Values estimated by a neural network for known or invented materials (not first-principles results):

We ran ML-HSE06 with spin-orbit coupling on O<sub>5</sub>Sn<sub>3</sub>Te (space group Pca2<sub>1</sub>, no. 29) and found that its estimated band-gap energy is 0.57 eV.